# Properties predicted by machine learning (not first-principles results)

With ML-hybrid DFT (HSE06), we obtain for S_{Al} in GaAlTeS in #156 (remark: further charges may be stable) a (0/+1) defect level above the top of the valence band of 0.19 eV. Calculations on Sn_{As} in zinc tin arsenide in #122 with ML-DD-RSH-CAM (remark: further charges may be stable) yield a (0/+1) defect level above the top of the valence band of 0.11 eV. With ML-r2SCAN with HSE06 band edges, we obtain for O_{As} in NiSi₃As₂ in #1 (remark: further charges may be stable) a (0/+1) defect level above the top of the valence band of 0.32 eV. With ML-hybrid DFT (HSE06), we obtain for Hᵢ in CuPt₂S₄ in #10 (remark: further charges may be stable) a (0/+1) defect level above the top of the valence band of 0.90 eV. Calculations on Mg_{Cu} in copper indium telluride in #122 with ML-hybrid DFT (HSE06) (remark: further charges may be stable) yield a (0/+1) defect level above the top of the valence band of 1.02 eV. With ML-DD-RSH-CAM, we obtain for C_{S} in Mg₆Se₅S in #12 (remark: further charges may be stable) a (0/+1) defect level above the top of the valence band of 1.01 eV. Calculations on Vac_{V} in cadmium pyrovanadate in #15 with ML-r2SCAN with HSE06 band edges (remark: further charges may be stable) yield a (0/+1) defect level above the top of the valence band of 1.57 eV. Calculations on In on Cd's site in Cd3ZnS4 in P-43m with ML-r2SCAN with HSE06 band edges (remark: further charges may be stable) yield a (0/+1) defect level above the top of the valence band of 2.32 eV. With ML-r2SCAN with HSE06 band edges, we obtain for N_{Si} in Rb₂SiS₃ in #12 (remark: further charges may be stable) a (0/+1) defect level above the top of the valence band of 1.22 eV. Calculations on Ptᵢ in PtSiP in #4 with ML-hybrid DFT (HSE06) (remark: further charges may be stable) yield a (0/+1) defect level above the top of the valence band of 0.39 eV. Calculations on Y_{Cd} in Cs₆CdCl₈ in #225 with ML-r2SCAN with HSE06 band edges (remark: further charges may be stable) yield a (0/+1) defect level above the top of the valence band of 4.28 eV. With ML-hybrid DFT (HSE06), we obtain for Sr on Ag's site in AgRhO2 in R-3m (remark: further charges may be stable) a (0/+1) defect level above the top of the valence band of 2.11 eV.